Estimated by a model fitted to DFT

{"compound": "monoclinic HfO2", "system": "interstitial Cu atom and P on the Hf sublattice side by side", "method": "ML-estimated HSE06", "remark": "shallow levels aren't counted", "energy of the 0/-2 transition above the valence band top [eV]": 4.61}
{"compound": "zinc-blende GaAs", "system": "Cl_As-Mg_Ga pair", "method": "ML-HSE06", "remark": "shallow levels aren't counted", "position of the +1/-1 level above the VBM [eV]": 1.23}